Machine-learning estimates, not calculations

zinc-blende InP (F-43m), P on In's site next to interstitial Cl; estimated HSE06 (remark: shallow levels aren't counted); (0/1−) acceptor level below the conduction band 0.12 eV
rutile SnO2 (P4_2/mnm, no. 136), oxygen-vacancy-assisted migration of oxygen-site silicon, charge state 0; ML-estimated r²SCAN; migration barrier 2.66 eV